crystal, space group, functional, result
Sr7NiIr2O12, R32, ML-PBEsol+U, static permittivity 17.2
cubic V6AlBi(111) slab, No. 200, ML-r²SCAN, work function 3.90 eV
Pd2B contact on InP(100), -, ML-r²SCAN, interface energy 0.46 J/m²
Pt2Te3 contact on Cd2SeTe(001), -, ML-r²SCAN, interface energy 0.67 J/m²